Compound, Symmetry, System, Theory, Defect formation energy [eV]
Ag4 Y5, Cmce, "neutral yttrium vacancy, Y-rich", ML-DFT (r2SCAN), 1.8
Ba1 Ge1 Mg1, P4/nmm, "neutral barium vacancy, Ba-rich", ML-DFT (r2SCAN), 2.4
Co4 Fe1 Ni8, C2/m, "neutral nickel vacancy, Ni-rich", ML-DFT (r2SCAN), 1.6
Mn3Zn5, Cmmm, "neutral Zn vacancy, Zn-rich", ML-DFT (r2SCAN), 1.0
Ag2 As1 Hg2 V15, P4_2/m, "neutral vanadium vacancy, V-rich", ML-r2SCAN+rVV10, 1.7
Ag2Se2O7, P-1, "neutral O vacancy, O-rich", ML-DFT (r2SCAN), 0.5
Nb4PdC3, P63/mmc, "neutral Pd vacancy, Pd-rich", ML-DFT (r2SCAN), 1.6
Cd1 Ga1 Li1 O3, Pmn2_1, "neutral gallium vacancy, Ga-rich", ML-r2SCAN+U, 8.7
Ca2 F6 Pb1, P-6, "neutral calcium vacancy, Ca-rich", ML-DFT (r2SCAN), 11.8
Cs2 Li3 O4 V1, Ibam, "neutral lithium vacancy, Li-rich", ML-r2SCAN+U, 1.6
Fe1 O14 P4 V1, Pc, "neutral oxygen vacancy, O-rich", ML-r2SCAN+U, 2.1
Al2 C1 V4, P-62m, "neutral carbon vacancy, C-rich", ML-DFT (r2SCAN), 2.6